Surrogate-model predictions

* α-Al2O3 [R-3c], O on Al's site next to Zn on Al's site: ML-predicted HSE06 binding energy (positive if they attract) (O_Al(+1) + Zn_Al(-1) → O_Al–Zn_Al(0)) 0.85 eV
* beta-carborundum, Si<sub>i</sub>-K<sub>i</sub> pair: estimated HSE06 binding energy (positive if they attract) (Fermi level at the conduction band's bottom) 0.71 eV
* wurtzite gallium(III) nitride, Ni<sub>i</sub>-Cl<sub>N</sub> pair: ML-estimated HSE06 binding energy (positive if they attract) (Cl_N(+2) + Ni_i(+2) → Cl_N–Ni_i(+4)) -1.94 eV
* HfO2 [Pca21], Li on Hf's site next to a vacancy of O: ML-predicted HSE06 binding energy (positive if they attract) (Li_Hf(-3) + v_O(+1) → Li_Hf–v_O(-2)) 1.37 eV
* β-gallia, Cr<sub>i</sub>-Li<sub>Ga</sub> pair: ML-HSE06 binding energy (positive if they attract) (Li_Ga(-1) + Cr_i(+3) → Li_Ga–Cr_i(+2)) 3.28 eV